# Machine-learning estimates for known or invented materials

Task: estimate the ML-r²SCAN+rVV10 with HSE06 band edges result for cubic NaF(100) on a tetragonal SnF4(001) substrate.
Answer: conduction band offset (film relative to the substrate) 5.98 eV

Q: What does ML-r²SCAN+rVV10 with HSE06 band edges give for tetragonal Ba3SiO5(001) on a tetragonal ZrO2(001) substrate, fit 3?
A: The conduction band offset (film relative to the substrate) is 1.51 eV.